Machine-learning estimates, not calculations

{"compound": "monoclinic hafnium dioxide", "space_group": "P21/c", "system": "Lu_Hf–Fe_i complex", "method": "ML-predicted hybrid DFT (HSE06)", "binding energy (positive if they attract) (Fermi level at the host's own trapped hole's level) [eV]": 0.71}